# ML estimates for real and hypothetical materials (not first-principles results)

Hf3AlN(001) (Cmcm) with a VN(100) (Fm-3m) overlayer, lattice match 3 by ML-r2SCAN+rVV10 (remark: this method failed a lab check) => separation work 3.0 J m⁻²
BaZrO3(100) (Pm-3m) with a BeO(11-20) (P63mc) overlayer by ML-r2SCAN+rVV10 (remark: this method failed a lab check) => separation work 1.4 J m⁻²
CoSi2(110) (Fm-3m) with a LaSb(100) (Fm-3m) overlayer, lattice match 3 by ML-r2SCAN+rVV10 (remark: this method failed a lab check) => separation work 1.6 J m⁻²
Fm-3m Cu(100) on Pnnm InS(101) by ML-r2SCAN+rVV10 (remark: this method failed a lab check) => separation work 1.5 J m⁻²
InSe(0001) (P-6m2) with a CaCO3(0001) (R-3c) overlayer by ML-r2SCAN+rVV10 (remark: this method failed a lab check) => separation work 0.3 J m⁻²
SnSe(100) (Pnma) with a BeO(11-20) (P63mc) overlayer by ML-r2SCAN+rVV10 (remark: this method failed a lab check) => separation work 0.3 J m⁻²
GaSb(110) (F-43m) with a TiSi2(001) (Cmcm) overlayer by ML-r2SCAN+rVV10 (remark: this method failed a lab check) => separation work 1.1 J m⁻²
RbLaO2(10-14) (R-3m) with a LaOCl(001) (P4/nmm) overlayer by ML-r2SCAN+rVV10 (remark: this method failed a lab check) => separation work 0.3 J m⁻²
PtP2(110) (Pa-3) with a TaN(100) (Fm-3m) overlayer by ML-r2SCAN+rVV10 (remark: this method failed a lab check) => separation work 2.3 J m⁻²
GeO2(100) (P42/mnm) with a NaErS2(10-14) (R-3m) overlayer by ML-r2SCAN+rVV10 (remark: this method failed a lab check) => separation work 0.6 J m⁻²
MgO(100) (Fm-3m) with a Sm(0001) (P63/mmc) overlayer by ML-r2SCAN+rVV10 (remark: this method failed a lab check) => separation work 0.8 J m⁻²
Hf3Ge2(110) (P4/mbm) with a CuAl2(110) (I4/mcm) overlayer by ML-r2SCAN+rVV10 (remark: this method failed a lab check) => separation work 3.5 J m⁻²
InGaO3(0001) (P63/mmc) with a TiRu(111) (Pm-3m) overlayer by ML-r2SCAN+rVV10 (remark: this method failed a lab check) => separation work 3.0 J m⁻²
Ag(111) (Fm-3m) with an YB12(111) (Fm-3m) overlayer by ML-r2SCAN+rVV10 (remark: this method failed a lab check) => separation work 2.7 J m⁻²
P-3m1 Sc2C(0001) on P-4m2 InGaAs2(100) [zincblende (110)] by ML-r2SCAN+rVV10 (remark: this method failed a lab check) => separation work 2.4 J m⁻²
I41/amd Sn(110) on P-3m1 CaZn2P2(0001) by ML-r2SCAN+rVV10 (remark: this method failed a lab check) => separation work 0.7 J m⁻²
Bi2MoO6(100) (Pca21) with a ZrRu(100) (Pm-3m) overlayer by ML-r2SCAN+rVV10 (remark: this method failed a lab check) => separation work 3.3 J m⁻²
P6/mmm YB2(11-20) on P63/mmc MoTe2(0001) by ML-r2SCAN+rVV10 (remark: this method failed a lab check) => separation work 0.8 J m⁻²
SnSe(010) (Cmcm) with a ZnSnAs2(100) (I-42d) overlayer by ML-r2SCAN+rVV10 (remark: this method failed a lab check) => separation work 0.4 J m⁻²
Pb2O3(100) (P21/c) with a Zn2SnO4(100) (Imma) [spinel (110)] overlayer by ML-r2SCAN+rVV10 (remark: this method failed a lab check) => separation work 1.3 J m⁻²
ZrN(100) (Fm-3m) with a Pt(100) (Fm-3m) overlayer by ML-r2SCAN+rVV10 (remark: this method failed a lab check) => separation work 3.9 J m⁻²
BaMoO4(112) (I41/a) with a Ru4Si3(001) (Pnma) overlayer by ML-r2SCAN+rVV10 (remark: this method failed a lab check) => separation work 1.0 J m⁻²
HfS2(0001) (P-3m1) with a WS2(0001) (P63/mmc) overlayer by ML-r2SCAN+rVV10 (remark: this method failed a lab check) => separation work 0.3 J m⁻²
BaH2(100) (Pnma) with an In(001) (I4/mmm) overlayer by ML-r2SCAN+rVV10 (remark: this method failed a lab check) => separation work 0.7 J m⁻²
Ba2Bi2O5(100) (P21/c) with a Zn3P2(101) (P42/nmc) overlayer by ML-r2SCAN+rVV10 (remark: this method failed a lab check) => separation work 0.8 J m⁻²
I-42d SiO2(110) on P63/m Si3N4(10-10) by ML-r2SCAN+rVV10 (remark: this method failed a lab check) => separation work 2.9 J m⁻²
PtSi(011) (Pnma) with a Ca2V2O7(101) (P-1) overlayer by ML-r2SCAN+rVV10 (remark: this method failed a lab check) => separation work 1.2 J m⁻²
MgI2(0001) (P-3m1) with a NbP(001) (I41md) overlayer by ML-r2SCAN+rVV10 (remark: this method failed a lab check) => separation work 0.7 J m⁻²
Pr2O2Se(0001) (P-3m1) with a Bi(0001) (R-3m) overlayer by ML-r2SCAN+rVV10 (remark: this method failed a lab check) => separation work 0.4 J m⁻²
P4/nmm BiOBr(001) on P-1 Bi4O7(010) by ML-r2SCAN+rVV10 (remark: this method failed a lab check) => separation work 0.2 J m⁻²
SrWO4(001) (I41/a) with an YOF(0001) (R-3m) overlayer by ML-r2SCAN+rVV10 (remark: this method failed a lab check) => separation work 0.9 J m⁻²
Fd-3m SrPd2(100) on Pm-3m NdHg(110) by ML-r2SCAN+rVV10 (remark: this method failed a lab check) => separation work 2.2 J m⁻²